To the reader: each result here is what a machine-learned model estimates the named functional would give, not a calculation or measurement. Some random noise has been added.

ML-predicted r2SCAN interface segregation energy for Se occupying one Si site placed at the LaSe-on-Si(111) interface (remark: an idealized interface): about -2.8 eV.
Property: defect binding energy (pair and separate parts all uncharged, positive means bound); system: the nearest-neighbour configuration of the In vacancy and Nb occupying one Zn site in crystalline InGaZnO4, with Ga and Zn ordered in rows; ML-predicted HSE06 value: about 5.2 eV.
Entry for Ge on the Si sublattice at the interface of Si(111) with an overlayer of Nb3Ge (remark: an idealized interface): ML-predicted r2SCAN segregation energy = -0.3 eV.
For substitutional O on the F site immediately neighbouring the Ca monovacancy in CaF2, we find the ML-predicted HSE06 binding energy (energy released when two neutral defects form a neutral pair) to be 0.3 eV.
The ML-predicted r2SCAN functional places the solute segregation energy (energy with the dopant at its preferred interface site less that with it in the semiconductor) for Be occupying one Si site at the interface between Y and SiGe(001) (remark: an idealized interface) at about -1.36 eV.
The ML-predicted HSE06 prediction for the interstitial binding energy (relative to the existing neutral cluster and a distant neutral interstitial, positive if bound) of a single N interstitial added to a complex of one vacancy and three Sn on adjoining lattice sites in Si (Fd-3m) is 3.23 eV.
Turning to Ti substituting for Ga next to Pd at a site normally held by Ga in GaP, the ML-predicted HSE06 binding energy (energy released when two neutral defects form a neutral pair) amounts to about 0.8 eV.
The predicted interfacial work of separation (both surfaces relaxed, impurity retained by the one that binds it more strongly) for W(110) deposited over Mg at 9.9 atoms per nm² on LaAlO3(10-14) (rhombohedral perovskite structure) (remark: this method failed a lab check: a work of adhesion's change between two substrates), using ML-predicted r2SCAN+rVV10, is 1.9 J/m².
The ML-predicted r2SCAN+rVV10 number for the relaxed film-substrate work of separation of Co(0001) on molybdenum disilicide-type WSi2(001) with 8.1 atoms of F per square nanometre between them (remark: this method has passed no lab check, and failed one on pairs that react) is about 1.66 J/m².
The value we adopt for the ML-predicted HSE06 neutral-pair binding energy of the Si monovacancy paired with the Sr_Si substitutional defect at nearest-neighbour distance in hafnon, HfSiO4 is 0.7 eV.
Property: best-site segregation energy; system: the Zn_i defect located at the Si(111)/VCoSi boundary (remark: an idealized interface); ML-predicted r2SCAN value: -1.4 eV.
The defect-pair binding energy (all species neutral, positive for attraction) for Ge (Fd-3m) with P at a site normally held by Ge sitting right next to the vanadium-on-Ge substitution, according to ML-predicted HSE06, is 1.11 eV.
Next is one S atom in an interstitial position with B occupying one Ge site as its nearest neighbour in SiGe, where ML-predicted HSE06 puts the pair binding strength (energy by which the neutral pair lies below its separate neutral constituents) at 0.91 eV.
ML-predicted HSE06 predicts the defect binding energy (pair and separate parts all uncharged, positive means bound) for the Ru_Mo substitutional defect adjacent to substitutional Zr on the Mo site in monolayer MoS2 to be 1.6 eV.
If ML-predicted r2SCAN is used for Cr at an interstitial site located at the Ge(111)/TaGe2 (CrSi2 type) boundary (remark: an idealized interface), the resulting segregation energy per dopant atom is -3.3 eV.
The ML-predicted r2SCAN+rVV10 data give the work of separation for an overlayer of Al(111) on MgB-ended aluminium diboride-type MgB2(10-14) with 5.8 atoms of O per square nanometre at the buried interface (remark: this method has passed no lab check, and failed one on pairs that react) as 1.99 J/m².
What does ML-predicted HSE06 give for the defect-pair binding energy of a defect pair in SiGe, ordered as zinc blende (the real alloy is random) with Cr at a site normally held by Si next to the As-on-Ge substitution (remark: all defects neutral)? 1.75 eV.
